Machine-learning estimates, not calculations

Task: estimate the estimated HSE06 result for Cl replacing an O atom next to a Mg atom occupying an Al site in θ-Al2O3.
Answer: complex binding energy, Cl_O(+1) + Mg_Al(0) → Cl_O–Mg_Al(+1) 0.64 eV

Q: What does ML-HSE06 give for B on Ga's site next to Hf on Ga's site in wurtzite GaN?
A: The binding energy (Fermi level at the valence band's top) is 0.11 eV.

Q: What does ML-predicted HSE06 give for the nearest-neighbour configuration of one N atom in place of a host O atom and interstitial Cr in monoclinic HfO2?
A: The energy gain upon N_O(-1) + Cr_i(-2) → N_O–Cr_i(-3) is -0.22 eV.

Task: estimate the estimated HSE06 result for one Be atom in place of a host Si atom as a nearest neighbour of the S_C substitutional defect in 3C-SiC.
Answer: pair binding energy at total charge 0 3.14 eV

Task: estimate the estimated HSE06 result for substitutional Na on the Zr site adjacent to one Mn atom in an interstitial position in monoclinic ZrO2 [P21/c].
Answer: fixed-charge binding energy for Na_Zr(-3) + Mn_i(+1) → Na_Zr–Mn_i(-2) 1.35 eV

Task: estimate the estimated HSE06 result for the first-neighbour pair formed by Y substituting for Ge and Mg substituting for Ge in quartz-type GeO2.
Answer: Fermi-level-dependent binding energy at the host's own trapped hole's level 0.78 eV

Q: What does ML-predicted HSE06 give for Y on Hf's site next to interstitial Co in HfZrO4 [Pc] (an ordered alloy)?
A: The reaction energy gain for Y_Hf(-1) + Co_i(+4) → Y_Hf–Co_i(+3) is 0.85 eV.